Estimated by a model fitted to DFT

compound	case	method	remark	trap level Et − Ev (+/0) [eV]
ferroelectric orthorhombic HfO2	complex formed by Sc substituting for Hf and interstitial Na (Sc_{Hf}–Na_{i})	ML-predicted HSE06 hybrid DFT	shallow levels aren't counted	0.5